Ag2B3SeS4 [Cc]
functional: ML-r2SCAN
r2SCAN gap without the coupling: 1.63 eV

Hf4Rh2PdAu [R-3m]
functional: ML-r2SCAN
interband ε2 (0.5 eV): 97

Zr3Al3Cu4Pt2 [P-3m1]
functional: ML-r2SCAN
Young's modulus: 165 GPa

PdRuMo6 [C2/m]
functional: ML-r2SCAN
interband ε2 (0.5 eV): 131

InRu5U2 [Pbam]
functional: ML-r2SCAN
width of hyperbolic range: 0.000 eV

Pr4NS3Cl3 [P6_3mc]
functional: ML-r2SCAN
largest shear thickness coupling k2: 0.6 %

SrCa3Si2Se4S4 [P63]
functional: ML-r²SCAN+rVV10
Poisson ratio: 0.300

orthorhombic perovskite TiNdO3
functional: ML-r²SCAN+U
elastic constant (C12): 138 GPa

RhPd2Sn12Ni4Co2 [Cmme]
functional: ML-r2SCAN
resistivity times mean free path: 17.5 ×10⁻¹⁶ Ω m²

Ag5Ce4Ge6 [Cmc2_1]
functional: ML-r2SCAN
Young's modulus: 107 GPa

MgAsTe [P213]
functional: ML-r2SCAN
cohesive energy with spin-orbit coupling: 2.71 eV/atom

CoTbC [P4_2/mmc]
functional: ML-r2SCAN
elastic constant (C13): 72 GPa

HgGeAsP [I2_12_12_1]
functional: ML-r2SCAN
vibrational free energy (50 K): 31.3 meV/atom

FeHg2NaBr4 [P1]
functional: ML-r²SCAN+rVV10
formation energy with spin-orbit coupling: -0.71 eV/atom

PdAs2/ZnO(000-1)
functional: ML-r²SCAN with HSE06 band edges
remark: this method failed a lab check
hole barrier: 1.75 eV